Surrogate-model predictions

compound & theory & work of separation W_sep [J/m2] \\
\hline
rhombohedral BiI3(01-12) with a hexagonal MgTe(11-20) overlayer & ML-r²SCAN+rVV10 & 0.4 \\
R-3m MgAl2Se4(0001) on Pmn21 Cu2MgSiSe4(010) & ML-r²SCAN+rVV10 & 0.25 \\